Values estimated by a neural network for known or invented materials

We ran ML-r²SCAN on Pt2Sn3 on Si(111) and found that its areal energy density of the interface is 0.4 J m⁻².
When the AuAl2/GaN(10-10) interface is calculated with ML-r²SCAN, the areal energy density of the interface is 0.8 J m⁻².
We ran ML-r²SCAN on NbGe2 on diamond(111) and found that its areal energy density of the interface is 3.5 J m⁻².
When the HfRu/AlP(110) interface is calculated with ML-r²SCAN, the areal energy density of the interface is 1.1 J m⁻².
We ran ML-r²SCAN on the Yb3Ge5/ZnO(000-1) interface and found that its areal energy density of the interface is -2.5 J m⁻².
We ran ML-r²SCAN on the Rh2Si/BP(110) interface and found that its areal energy density of the interface is 1.5 J m⁻².
We ran ML-r²SCAN on ZrSi2 on AlN(10-10) and found that its areal energy density of the interface is 1.8 J m⁻².
When the RhSn/O-terminated diamond(111) interface is calculated with ML-r²SCAN, the areal energy density of the interface is -2.1 J m⁻².
When the Pt5Ga3/6H-SiC(000-1) interface is calculated with ML-r²SCAN, the areal energy density of the interface is 0.7 J m⁻².
When CuTe on InAs(110) is calculated with ML-r²SCAN, the areal energy density of the interface is 0.4 J m⁻².
When the TaN/InP(001) interface is calculated with ML-r²SCAN, the areal energy density of the interface is -0.4 J m⁻².
When the GdSi2/GaAs(001) interface is calculated with ML-r²SCAN, the areal energy density of the interface is -0.5 J m⁻².
We ran ML-r²SCAN on the NiSi/InGaAs2(110) interface and found that its areal energy density of the interface is 1.2 J m⁻².
We ran ML-r²SCAN on VIr on AlSb(001) and found that its areal energy density of the interface is 0.8 J m⁻².
We ran ML-r²SCAN on Nb3Au2 on Ge(111) and found that its areal energy density of the interface is 0.4 J m⁻².
We ran ML-r²SCAN on NbCrN on AlN(000-1) and found that its areal energy density of the interface is 0.9 J m⁻².
We ran ML-r²SCAN on VPt2 on InGaP2(001) and found that its areal energy density of the interface is 0.6 J m⁻².
When the Ti2Ga/Ge(111) interface is calculated with ML-r²SCAN, the areal energy density of the interface is 0.4 J m⁻².
We ran ML-r²SCAN on the WRh3/Si(110) interface, with S segregation and found that its areal energy density of the interface is -0.7 J m⁻².
When the Pd2Ga/diamond(111) interface is calculated with ML-r²SCAN, the areal energy density of the interface is 4.1 J m⁻².
When the Tb/ZnO(000-1) interface is calculated with ML-r²SCAN, the areal energy density of the interface is -7.1 J m⁻².
We ran ML-r²SCAN on the Fe3Si/α-Ga2O3(11-20) interface and found that its areal energy density of the interface is 1.3 J m⁻².
We ran ML-r²SCAN on the MoN/In2AsP(001) interface and found that its areal energy density of the interface is -2.2 J m⁻².